## ordered Hf0.375Zr0.25Ti0.375Si in Pm
ML-r2SCAN results
plasma energy: 2.50 eV